Machine-learning estimates, not calculations

{"formula": "Fm-3m PtIn2(110) on Im-3m Mo(100)", "xc": "surrogate r2SCAN+rVV10", "W_sep [J/m²]": 3.1}
{"formula": "Pna21 ZnSiN2(120) on C2/m In2Si2O7(010)", "xc": "surrogate r2SCAN+rVV10", "W_sep [J/m²]": 1.68}
{"formula": "C49 HfGe2(010) grown on PuBr3-type DyCl3(001)", "xc": "surrogate r2SCAN+rVV10", "remark": "this method failed a lab check: work of separation", "W_sep [J/m²]": 0.84}
{"formula": "B2 SmRh(111) grown on cubic LaPt2(111)", "xc": "surrogate r2SCAN+rVV10", "W_sep [J/m²]": 3}
{"formula": "orthorhombic BaAg2(011) grown on hexagonal Co(10-10)", "xc": "surrogate r2SCAN+rVV10", "W_sep [J/m²]": 1.97}
{"formula": "Pt(111)/HfSi2(111) (C49 type) stack", "xc": "surrogate r2SCAN+rVV10", "remark": "this method has passed no lab check, and failed one on pairs that react", "W_sep [J/m²]": 4.52}
{"formula": "orthorhombic Cr3C2(100) grown on TaN(10-10) (P-6m2)", "xc": "surrogate r2SCAN+rVV10", "W_sep [J/m²]": 3.69}
{"formula": "cubic MgAu(111) grown on cubic Fe4N(111)", "xc": "surrogate r2SCAN+rVV10", "W_sep [J/m²]": 2.57}
{"formula": "cubic Fe(100) grown on B2 ThTe(110)", "xc": "surrogate r2SCAN+rVV10", "W_sep [J/m²]": 2.89}
{"formula": "Fm-3m Pd(111) on I41/amd CaCrO4(100)", "xc": "surrogate r2SCAN+rVV10", "remark": "this method failed a lab check: work of separation", "W_sep [J/m²]": 0.93}
{"formula": "cubic LaRu2(100) grown on rhombohedral As(0001)", "xc": "surrogate r2SCAN+rVV10", "W_sep [J/m²]": 1.88}
{"formula": "TiN(001)/BN(0001) (layered boron nitride structure) stack", "xc": "surrogate r2SCAN+rVV10", "remark": "this method failed its lab check", "W_sep [J/m²]": 0.36}
{"formula": "Pca21 ZrO2(110) on P-4m2 CdZnTe2(100) [zincblende (110)]", "xc": "surrogate r2SCAN+rVV10", "W_sep [J/m²]": 0.58}
{"formula": "ζ-Fe2N-type W2C(101) grown on hexagonal Hf2S(0001)", "xc": "surrogate r2SCAN+rVV10", "W_sep [J/m²]": 5.36}
{"formula": "tetragonal PdHg(101) grown on tetragonal Y2BiO2(101)", "xc": "surrogate r2SCAN+rVV10", "W_sep [J/m²]": 1.09}
{"formula": "cubic TmMg(100) grown on cubic Laves phase YNi2(100)", "xc": "surrogate r2SCAN+rVV10", "W_sep [J/m²]": 2.94}